Approximate values from a learned model for known or invented materials

a-Ge–Si–As–Se (5 at.% Ge, 11 at.% Si, 34 at.% As and 50 at.% Se)
functional: ML-HSE06
remark: a learned potential made the glass
predicted gap without tail states: 2.3 eV

CaY2Ir2 in P4/mbm
functional: ML-r2SCAN
formation energy: -0.6 eV/atom